Surrogate-model predictions

{"compound": "cubic CdSe(110)/rhombohedral LaAlO3(11-20)", "method": "estimated r2SCAN+rVV10", "work of separation per unit area [J m-2]": 0.8}